Machine-learning estimates, not calculations

ML-predicted r²SCAN+rVV10 gives F-43m SiGe(110) on C2/c ZrMo2O8(001) an ideal work of separation (W_sep) of 0.95 J/m2.
ML-predicted r²SCAN+rVV10 gives Pm-3m BaMoO3(110) deposited on Ama2 Sr2SnS4(100) (remark: this method failed a lab check: work of separation) an ideal work of separation (W_sep) of 1.02 J/m2.
ML-predicted r²SCAN+rVV10 gives P6_3/mmc Sr(10-10) deposited on R-3m Sr3P2O8(01-12) (remark: this method failed a lab check: work of separation) an ideal work of separation (W_sep) of 0.87 J/m2.
ML-predicted r²SCAN+rVV10 gives Fd-3m Ge(110) deposited on P4mm PbTiO3(100) an ideal work of separation (W_sep) of 0.83 J/m2.